# Approximate values from a learned model for known or invented materials (not simulated directly)

According to ML-hybrid DFT (HSE06), the (110) surface of GaSb (space group F-43m) (from the bulk band edges) has a valence band maximum below the vacuum level of 4.8 eV.
At the ML-r2SCAN+rVV10 level, a (31-2)-oriented AuHg<sub>3</sub>Ga<sub>7</sub>ZnS<sub>9</sub> surface (space group Cm) (from the bulk band edges) shows a valence band maximum below the vacuum level of 5.5 eV.
At the ML-DFT (r2SCAN) level, a (103)-oriented MoGd<sub>2</sub>O<sub>6</sub> surface (space group I-42m) (from the bulk band edges) shows a valence band maximum below the vacuum level of 7.0 eV.
According to ML-hybrid DFT (HSE06), a (100)-oriented KSrZn<sub>2</sub>B<sub>2</sub>O<sub>6</sub>F surface (space group C2/m) (from the bulk band edges) has a valence band maximum below the vacuum level of 6.8 eV.
At the ML-DFT (r2SCAN) level, a (010)-oriented calcium sulphate surface (space group Cmce) (from the bulk band edges) shows a valence band maximum below the vacuum level of 7.8 eV.
According to ML-hybrid DFT (HSE06), a (111)-oriented Ba<sub>2</sub>GaO<sub>7</sub>H<sub>7</sub> surface (space group C2/c) (from the bulk band edges) has a valence band maximum below the vacuum level of 6.3 eV.
According to ML-hybrid DFT (HSE06), a (001)-oriented Ag<sub>3</sub>TmP<sub>2</sub>S<sub>8</sub> surface (space group C2/c) (from the bulk band edges) (remark: 4f levels left out) has a valence band maximum below the vacuum level of 6.6 eV.
At the ML-DFT (r2SCAN) level, a (011)-oriented NiC<sub>2</sub>O<sub>2</sub>N<sub>2</sub> surface (space group P-1) (from the bulk band edges) shows a valence band maximum below the vacuum level of 7.1 eV.
At the ML-DFT (r2SCAN) level, a (102)-oriented Al<sub>4</sub>CTeN<sub>2</sub> surface (space group I-42m) (from the bulk band edges) shows a valence band maximum below the vacuum level of 5.2 eV.
According to ML-hybrid DFT (HSE06), a (001)-oriented MnTb<sub>2</sub>BaS<sub>5</sub> surface (space group I4/mcm) (from the bulk band edges) (remark: 4f levels left out) has a valence band maximum below the vacuum level of 6.6 eV.
At the ML-hybrid DFT (HSE06) level, a (110)-oriented NiNbSb surface (space group F-43m) (from the bulk band edges) shows a valence band maximum below the vacuum level of 4.6 eV.
At the ML-DFT (r2SCAN) level, a (011)-oriented UFrSbO<sub>6</sub> surface (space group Imma) (from the bulk band edges) shows a valence band maximum below the vacuum level of 5.6 eV.